Estimates, from a fitted model

For each compound: ML-estimated heat of formation [eV/atom]; ML-estimated highest optical phonon frequency [meV]; ML-estimated volume per atom [Å³]; ML-estimated Debye characteristic temperature [K]
P21/m KMnNO | -1.09 137 16.37 330
H11N7 | -0.05 455 8.05 340
Ba3Cd | -0.16 11.0 50.9 130
HfAl1.58Zn1.42 | -0.45 40.4 16.57 400
SiTi3 | -0.52 44.9 15.87 440
Sr3Nd2Cr3Cl3O9 | -2.98 84.8 14.96 400
ZrPd2 | -0.77 24.0 16.81 240
Cu5SiMoO10 | -1.46 127 12.09 400
Pa-3 RuS1.8518Te0.1182 | -0.67 55.2 15.20 510
Cs4Sc2Te5 | -1.38 29.0 43.5 120
CuAs0.92P0.08H4O5.5 | -1.16 364 9.67 390
Pm-3m HfCo0.98Ni0.02 | -0.48 23.8 15.72 310
Pbcn ZrPdS4 | -1.00 52.7 20.3 260
NaYbNbSeCl7 | -1.85 45.6 26.2 180
As2Ir2O7 | -1.10 101 12.22 370
KIO2Cl2 | -1.02 80.9 23.5 160